Rough figures, taken from calculations and perturbed at random.

In this work, the segregation energy (from the interior of GaAs) for oxygen substituted for arsenic at the interface of Al0.25Ga0.75As grown on GaAs(001) (1.56 x 10^14 cm^-2) at the approximate r²SCAN level is -0.54 eV.
Entry for a defect pair of a vacancy and a vacancy in germanium-I: approximate r²SCAN binding energy (positive if they attract) (v_Ge(-2) + v_Ge(-2) → v_Ge–v_Ge(-4)) = about 0.89 eV.
Approximate HSE06 predicts the binding energy (positive if they attract) (between neutral defects) for Al on Si's site next to interstitial O in 4H-SiC (P63mc) to be about 1.24 eV.
Method: approximate r²SCAN; property: shift of the band offsets (GaP less Si); structure: an interstitial O atom at the GaP-on-Si(001) interface (0.84 x 10^14 cm^-2); value: about 0.01 eV.
For a defect pair of C incorporated on the N sublattice and Ti incorporated on the Al sublattice in wurtzite aluminium nitride, the approximate HSE06 binding energy (positive if they attract) (between neutral defects) is 3.5 eV.
In approximate r2SCAN with HSE06 band edges, the hole barrier associated with the YNi3/AlGaN2(0001) contact (remark: this method failed its lab check) is 2.69 eV.
For the binding energy (positive if they attract) (Fermi level at the conduction band's bottom) of a defect pair of Ga incorporated on the Hf sublattice and Sc incorporated on the Hf sublattice in hafnium zirconate (Pc, modeled as an ordered alloy) (remark: Ga_Hf–Sc_Hf(-4) can rearrange into a lower defect; some electrons of Ga_Hf–Sc_Hf(-4) may be the host's own; the host may rearrange around Ga_Hf–Sc_Hf(-4); some electrons of Ga_Hf(-3) may be the host's own; the host may rearrange around Ga_Hf(-3)), approximate HSE06 yields about -0.40 eV.
The table lists the approximate r²SCAN energy relative to the main interface site (in place of Ge, in the first atomic layer of Si0.5Ge0.5) for antimony replacing germanium or silicon at the interface of Si0.5Ge0.5 grown on (001)-oriented germanium (1.55 x 10^14 cm^-2) (remark: the alloy is an ordered stand-in) as about 0.00 eV.
Going by approximate r2SCAN+rVV10, the work of separation for a HoAs(100) [Fm-3m]/Nb2Se(001) [C2/m] junction should be about 0.62 J/m².
For the TiS3(001) [P2_1/m]/AlAs(110) [F-43m] heterointerface, the approximate r2SCAN+rVV10 with HSE06 band edges valence offset (film less substrate) is -0.4 eV.
The approximate r²SCAN data give the segregation energy at the deepest site for Ag with K in solid solution (550 K) as -0.91 eV.
What does approximate r²SCAN give for the upper bound on the migration barrier (in all three dimensions) of Mn hopping between interstitial positions in zirconium(IV) oxide (P2_1/c, monoclinic, q=+2, unpaired electrons: 3) (remark: If the spin changes on the way, to 5 unpaired electrons, the barrier in r2SCAN could be as low as 2.84 eV; If the spin changes on the way, to 5 unpaired electrons, the barrier in HSE06 could be as low as 2.46 eV)? about 3.72 eV.
In approximate HSE06, the top of the highest hop in which the guest moves associated with diffusion of Be-site Cd via Be vacancies in beryllium monoxide (P6_3mc, wurtzite, q=-2) is about 0.96 eV.
The approximate r2SCAN+rVV10 value of the unrelaxed work of separation for 1L-GaTe in contact with Mo(110) is about 1.44 J/m².
The approximate HSE06 value of the energy relative to the main interface site (in place of P, in the second atomic layer of In0.5Al0.5P) for O in place of P at the interface of In0.5Al0.5P on In0.5Ga0.5P(001) (1.55×10¹⁴ per cm²) is -0.05 eV.
For reference, the approximate r²SCAN shift of the band offsets (Si0.75Ge0.25 less Si) for Pb substituting for Ge or Si at the Si0.75Ge0.25/Si(110) heterointerface (1.19 x 10^14 cm^-2) (remark: the alloy is an ordered stand-in) is about -0.01 eV.
